Approximate values from a learned model for real and hypothetical materials (not first-principles results):

compound  theory  remark  electron barrier from the first layer into the second [eV]
PbHfO3/PbZr0.75Ti0.25O3 on KNbO3(001)  an ML model of a dielectric-dependent hybrid + SOC  this method failed a lab check  0.26
Sr0.5Ca0.5Hf0.25Sn0.75O3/SrZrO3 on BaZrO3(001)  an ML model of a dielectric-dependent hybrid + SOC  this method failed a lab check  1.14
SrHf0.25Ge0.75O3/AgNbO3 on BaTiO3(001)  an ML model of a dielectric-dependent hybrid + SOC  this method failed a lab check  -1.28
SrSnO3–Ca0.5Ba0.5ZrO3 heterointerface, pseudomorphic on KTaO3(001)  an ML model of a dielectric-dependent hybrid + SOC  this method failed a lab check  1.35